Fe₂Ba₃O₅ (Immm) by ML-r²SCAN+U shifted to the HSE06 gap → birefringence Δn at long wavelengths 0.131
BiOF (P4/nmm) by ML-r²SCAN+rVV10 shifted to the HSE06 gap → birefringence Δn at long wavelengths 0.094
AcRa₂AsO₆ (P2₁/c) by ML-r²SCAN shifted to the HSE06 gap → birefringence Δn at long wavelengths 0.0055
AgMo₂O₁₃As₃ (P2₁/c) by ML-r²SCAN+U shifted to the HSE06 gap → birefringence Δn at long wavelengths 0.127
C₁₈H₁₄BrN₃O₃ (P-1) by ML-r²SCAN+rVV10 shifted to the HSE06 gap → birefringence Δn at long wavelengths 0.46
TlC2N7O6 (P-1) by ML-r²SCAN shifted to the HSE06 gap → birefringence Δn at long wavelengths 0.250
Ba₃K₃AsP₂ (P-62m) by ML-r²SCAN+rVV10 shifted to the HSE06 gap → birefringence Δn at long wavelengths 0.068
Na₂MnFe₂As₃O₁₂ (C2/c) by ML-r²SCAN+U shifted to the HSE06 gap → birefringence Δn at long wavelengths 0.101
AuPaBr₃ (C2/m) by ML-r²SCAN+rVV10 shifted to the HSE06 gap → birefringence Δn at long wavelengths 0.29
O₂ZnF₆ (C2/m) by ML-r²SCAN+rVV10 shifted to the HSE06 gap → birefringence Δn at long wavelengths 0.79
YbPb₆O₇Cl (C2/m) by ML-r²SCAN+rVV10 shifted to the HSE06 gap → birefringence Δn at long wavelengths 0.039
NaCuUS3 (P1) by ML-r²SCAN shifted to the HSE06 gap → birefringence Δn at long wavelengths 0.39
P₁₆H₁₁FO₄ (P-1) by ML-r²SCAN+rVV10 shifted to the HSE06 gap → birefringence Δn at long wavelengths 0.154
Li₂TeO₂Cl₄ (C2/m) by ML-r²SCAN+rVV10 shifted to the HSE06 gap → birefringence Δn at long wavelengths 0.208
Ba2GeTe2O2 (P21/m) by ML-r²SCAN+rVV10 shifted to the HSE06 gap → birefringence Δn at long wavelengths 0.34
Tc₂CuTlO₈ (C2/m) by ML-r²SCAN shifted to the HSE06 gap → birefringence Δn at long wavelengths 0.38
Sr(H2VO2)2 (Ccce) by ML-r²SCAN+rVV10 shifted to the HSE06 gap → birefringence Δn at long wavelengths 0.198
TlBiSr₂Te₅ (Cmc2₁) by ML-r²SCAN+rVV10 shifted to the HSE06 gap → birefringence Δn at long wavelengths 0.37
Al3InGa3Se10 (Cc) by ML-r²SCAN+rVV10 shifted to the HSE06 gap → birefringence Δn at long wavelengths 0.087
Ni3(PO4)2 (I-4m2) by ML-r²SCAN+U shifted to the HSE06 gap → birefringence Δn at long wavelengths 0.0242
Sn₂Cr₃Fe₃O₁₆ (Cm) by ML-r²SCAN+U shifted to the HSE06 gap → birefringence Δn at long wavelengths 0.192
tungsten dinitride (P6₃/mmc) by ML-r²SCAN shifted to the HSE06 gap → birefringence Δn at long wavelengths 0.27
LiLa4Ni4BiO12 (P-1) by ML-r²SCAN shifted to the HSE06 gap → birefringence Δn at long wavelengths 0.059
Li₃GeSe₃ (R-3) by ML-r²SCAN+rVV10 shifted to the HSE06 gap → birefringence Δn at long wavelengths 0.066
SrZnCsCl₅ (Imma) by ML-r²SCAN shifted to the HSE06 gap → birefringence Δn at long wavelengths 0.0193
YP₆N₁₂F₄ (Aem2) by ML-r²SCAN shifted to the HSE06 gap → birefringence Δn at long wavelengths 0.35
PdFeLiNaF₇ (P2₁/c) by ML-r²SCAN+U shifted to the HSE06 gap → birefringence Δn at long wavelengths 0.038
Sn₂Ag₂Sr₃Se₂S₅ (Cmc2₁) by ML-r²SCAN+rVV10 shifted to the HSE06 gap → birefringence Δn at long wavelengths 0.119
WSnMgO₆ (P321) by ML-r²SCAN shifted to the HSE06 gap → birefringence Δn at long wavelengths 0.065
RhZnCuF₆ (P4₂nm) by ML-r²SCAN shifted to the HSE06 gap → birefringence Δn at long wavelengths 0.37
Pb₆SiO₈ (P6₃mc) by ML-r²SCAN shifted to the HSE06 gap → birefringence Δn at long wavelengths 0.0191
UIn₂I₂Br₄ (C2/m) by ML-r²SCAN+U shifted to the HSE06 gap → birefringence Δn at long wavelengths 0.050